Machine-learning estimates, not calculations

With ML-estimated r²SCAN+rVV10, we obtain for Au(001) on OsB2(210) (ruthenium diboride structure) (remark: this method has passed no lab check, and failed one on pairs that react) a work of separation (WoS) of 2.52 J/m^2.